Estimates for ideal, clean interfaces

| Compound | Theory | Remark | Work of separation W_sep [J/m²] |
|---|---|---|---|
| orthorhombic Fe3Al2Si4(001)/tetragonal YSi2(103) | ML-predicted r²SCAN+rVV10 | - | 2.76 |
| α-MoGe2(001)/hexagonal Nb2AlC(0001) | ML-predicted r²SCAN+rVV10 | - | 4.24 |
| NiAs-type RhTe(10-10)/orthorhombic LaGaO3(100) | ML-predicted r²SCAN+rVV10 | this method failed a lab check: work of separation | 0.43 |
| delafossite PtCoO2(11-20)/zinc-blende AlSb(100) | ML-predicted r²SCAN+rVV10 | this method failed a lab check: work of separation | 1.91 |